Machine-learning estimates, not calculations

compound  theory  remark  work of separation per unit area [J/m2]
HoMg(100) [Pm-3m] grown on ZnS(110) [F-43m]  estimated r2SCAN+rVV10  this method failed a lab check: work of separation  2.12